Estimates, from a fitted model

Columns: ML-estimated Young's modulus E [gigapascals]; ML-estimated bulk modulus K [gigapascals]; ML-estimated hardness [GPa]; ML-estimated formation energy [eV per atom]; ML-estimated fusion temperature [kelvin]
Ti0.71Zr0.29B2 = 554 242 25.5 -1.1 3398
KCoF₄ = 62 44.6 2.39 -2.5 978
LaAg₄.₉Si₀.₁ = 68 81 2.63 -0.18 1210
AlPt₂N₂ = 272 264 12.9 -0.31 1581
NbVCr = 164 211 6.1 -0.04 1982
TiC₀.₄₅₅Ru₀.₄₅₅ = 266 207 8.6 -0.70 2122
CuCdGaS₃ (F-43m, No. 216) = 73 76 2.94 -0.74 1325
H₃Zr₂C₃N₂ = 99 59 6.3 -0.67 1236